## Ge₃O₄ (space group P4₂/mbc)
ML-DFT-r2SCAN results
effective mass of electrons along the crystallographic c axis: 0.40 m_0

## CsF₁₆Li₃Na₆Rb₂Zn₂ (space group P-1)
ML-DFT-r2SCAN results
effective mass of electrons along the crystallographic c axis: 0.60 m_0

## CsFePaTe₆ (space group P312)
ML-r2SCAN+U results
effective mass of electrons along the crystallographic c axis: 11.4 m_0

## ordered Rb₀.₇₅K₀.₂₅Cl (space group Cmmm)
ML-r2SCAN+rVV10 results
effective mass of electrons along the crystallographic c axis: 0.40 m_0